Surrogate-model predictions

silicon, interstitial Co next to interstitial Mn by surrogate HSE06 (remark: shallow levels aren't counted) => transition level above valence band (+2/+1) 0.56 eV
bulk 2H-WSe2, Ga-on-W substitution and P occupying one W site side by side by ML-estimated HSE06 (remark: shallow levels aren't counted) => E(0/-1) − E_VBM 0.2 eV
α-Al2O3, single Sn atom replacing Al in the first coordination shell of one Mn atom in an interstitial position by estimated HSE06 (remark: shallow levels aren't counted) => (+4/+3) level measured from the valence band maximum 1.15 eV
HfO2 (Pca21), vacant Hf site immediately neighbouring the W_Hf substitutional defect by ML-predicted HSE06 (remark: shallow levels aren't counted) => location of ε(+2/+1) above the valence band edge 0.96 eV
tetragonal rutile SnO2, Ba-on-Sn substitution directly beside Al occupying one Sn site by ML-estimated HSE06 (remark: shallow levels aren't counted) => position of the 0/-1 level above the VBM 1.1 eV
4H-SiC, vacancy on the Si sublattice and Zr on the Si sublattice side by side by ML-HSE06 (remark: shallow levels aren't counted) => -2/-3 thermodynamic level (from VBM) 2.6 eV
zinc-blende ZnS, Na_Zn-P_S pair by ML-HSE06 (remark: shallow levels aren't counted) => 0/-1 thermodynamic level (from VBM) 1.14 eV
Hf0.5Zr0.5O2 in hafnia's polar orthorhombic form, with Hf and Zr in alternate (001) planes, vacancy of Hf next to a vacancy of Zr by ML-predicted HSE06 (remark: shallow levels aren't counted) => -3/-4 level, VBM-referenced 2.13 eV
beta-Si3N4, complex of substitutional Se on the N site and a single Al atom replacing Si at nearest-neighbour separation by ML-predicted HSE06 (remark: shallow levels aren't counted) => transition level above valence band (+1/0) 0.22 eV
wurtzite AlN, Ag_Al-Ti_Al pair by ML-estimated HSE06 (remark: shallow levels aren't counted) => 0/-1 level, VBM-referenced 1.7 eV
monoclinic ZrO2, nearest-neighbor pair of substitutional rhenium on the zirconium sublattice and a gallium atom occupying a zirconium site by ML-HSE06 (remark: shallow levels aren't counted) => energy of the +2/+1 transition above the valence band top 2.43 eV
zinc-blende SiGe (F-43m), C on the Si site paired with an O atom occupying a Si site, an ordered alloy by estimated HSE06 (remark: shallow levels aren't counted) => (+1/0) level measured from the valence band maximum 0.4 eV
quartz-type GeO2, Cl at an O site beside C on the O site by ML-estimated HSE06 (remark: shallow levels aren't counted) => position of the 0/-1 level above the VBM 3.62 eV